{"formula": "tetragonal CrNi₁₄Al", "sg": "P4/mmm, No. 123", "xc": "ML-r²SCAN", "room-temperature resistivity [μΩ cm]": 13.4}
{"formula": "monoclinic Sc₄Zr₂C₅", "sg": "C2/m, No. 12", "xc": "ML-r²SCAN", "shear modulus [GPa]": 103}
{"formula": "Nb2Zn5Mo3O9F18", "sg": "Pm", "case": "La on Zn's site", "xc": "ML-DD-RSH-CAM", "remark": "further charges may be stable", "trap level Et − Ev (+1/0) [eV]": 3.22}
{"formula": "aluminum silicon yttrium oxide glass (Al₀.₆₁Si₀.₂₄Y₀.₁₅O₁.₆₂)", "xc": "ML-r²SCAN", "remark": "a learned potential made the glass", "low-frequency dielectric constant": 8.6}
{"formula": "rhombohedral Rb₃Ag₃CdBr₈", "sg": "R-3m, No. 166", "xc": "ML-r²SCAN+rVV10", "hole mass [m_0]": 4.0}
{"formula": "hexagonal Ca₂₁VIr₇N₃", "sg": "P6₃/mmc, No. 194", "xc": "ML-r²SCAN, quasi-harmonic to first order", "average linear CTE at 300 K (r2SCAN) [ppm/°C]": 13.1}
{"formula": "RbSbGd2O6", "sg": "Cc", "xc": "ML-r²SCAN", "remark": "without LO-TO splitting", "top zone-centre optical mode [cm⁻¹]": 707}
{"formula": "Se-As-Ge glass (42 at.% As and 7 at.% Ge, balance Se)", "xc": "ML-r²SCAN with HSE06's shift", "remark": "a learned potential made the glass; this method failed a lab check", "estimated Tauc gap [eV]": 1.49}
{"formula": "InAlSb (In fraction 0.1875)/Ge interface on a (110) Ge substrate", "xc": "ML-HSE06 + SOC", "remark": "this method failed a lab check", "band offset CBM(Ge) − CBM(In₀.₁₈₇₅Al₀.₈₁₂₅Sb) [eV]": 0.33}
{"formula": "hexagonal CaNb₂O₆", "sg": "P-6m2, No. 187", "xc": "ML-r²SCAN+rVV10", "shear modulus [GPa]": 52}
{"formula": "orthorhombic CrFe₁₄Si(131) surface", "sg": "Cmmm, No. 65", "xc": "ML-r²SCAN", "E_surf [J/m²]": 2.46}
{"formula": "CuTa2O6", "sg": "P-1", "xc": "ML-PBE0", "static dielectric constant κ": 14.9}
{"formula": "cubic GeTe (110)/trigonal BaZnO₂ (01-12) junction", "xc": "ML-r²SCAN+rVV10", "remark": "this method failed a lab check", "W_sep [J/m²]": 1.08}
{"formula": "rhombohedral K₅ICl₄", "sg": "R-3m, No. 166", "xc": "ML-HSE", "estimated band gap Eg [eV]": 4.54}
{"formula": "Te-Ag-Ge glass (19 at.% Ag and 4 at.% Ge, balance Te)", "xc": "ML-r²SCAN+rVV10", "remark": "a learned potential made the glass", "formation energy [eV/atom]": 0.07}
{"formula": "orthorhombic Ta₃O₇H(131) surface", "sg": "Cmmm, No. 65", "case": "from the bulk band edges", "xc": "ML-HSE", "IP [eV]": 7.83}
{"formula": "fluorite-type PtIn₂ (111)/rhombohedral LiNbO₃ (11-20) junction", "xc": "ML-r²SCAN+rVV10", "remark": "this method failed a lab check", "W_sep [J/m²]": 0.60}
{"formula": "HPdNCl3F3", "sg": "P-1", "case": "(101) surface", "xc": "ML-r²SCAN", "E_surf [J/m²]": 0.08}
{"formula": "monoclinic Na₅CoO₄", "sg": "C2/m, No. 12", "xc": "ML-r²SCAN", "high-frequency dielectric constant ε∞ (r2SCAN)": 3.23}
{"formula": "P63mc GaN(0001)B on P63/mmc MoSe2(0001)", "xc": "ML-r²SCAN+rVV10 with HSE06 band edges", "band offset VBM(GaN) − VBM(MoSe₂) [eV]": -0.62}
{"formula": "cubic KZnF₃ (100) covered by cubic TiC (100)", "xc": "ML-r²SCAN+rVV10 with HSE06 band edges", "remark": "this method failed a lab check", "electron Schottky barrier [eV]": 2.32}
{"formula": "amorphous Ge45Sb13Se23Te19", "xc": "ML-r²SCAN+D3", "remark": "a learned potential made the glass", "estimated band gap excluding tail states [eV]": 1.10}
{"formula": "ZrSi2O6", "sg": "C2/c", "case": "interstitial As", "xc": "an ML model of the study of a defect (r²SCAN, against HSE06's band edges)", "remark": "further charges may be stable", "defect formation energy E_f (EF at midgap, most favorable chemical potentials) [eV]": 3.85}
{"formula": "triclinic Li₈ZnS₆", "sg": "P-1, No. 2", "xc": "ML-HSE06, on the structure from r²SCAN", "ion-clamped dielectric constant": 4.04}
{"formula": "trigonal Ca₃Sc₃SiGe₁₁N₂₁", "sg": "P3m1, No. 156", "xc": "ML-HSE", "estimated band gap Eg [eV]": 3.20}
{"formula": "ZrGe on top of AlGaN₂ (10-10)", "xc": "ML-r²SCAN with HSE06 band edges", "remark": "this method failed a lab check", "electron Schottky barrier [eV]": 1.60}
{"formula": "cubic NaCl (110)/cubic SrCl₂ (111) junction", "xc": "ML-r²SCAN+rVV10", "remark": "this method failed a lab check", "W_sep [J/m²]": 0.37}
{"formula": "hexagonal Zr₄SnC₂S", "sg": "P-6m2, No. 187", "xc": "ML-r²SCAN+rVV10, quasi-harmonic to first order", "average linear CTE at 300 K (r2SCAN) [ppm/°C]": 7.4}
{"formula": "amorphous Ti61Hf39 oxynitride with 78% N", "xc": "ML-r²SCAN+rVV10", "remark": "a learned potential made the glass", "formation energy [eV/atom]": -2.11}
{"formula": "Zn3HgTe4", "sg": "P-43m", "case": "Hg on Zn's site, in the growth that favours it most", "xc": "ML-r²SCAN with HSE06 band edges", "remark": "further charges may be stable", "defect formation energy E^f for a mid-gap Fermi level [eV]": 0.06}
{"formula": "CdAl2SiP4", "sg": "I-42m", "case": "neutral P vacancy, P-rich", "xc": "ML-r²SCAN+rVV10", "E_f [eV]": 3.73}
{"formula": "Pt host with Sc solute at T = 450 K", "xc": "ML-r²SCAN", "intergranular segregation free energy [eV]": -0.20}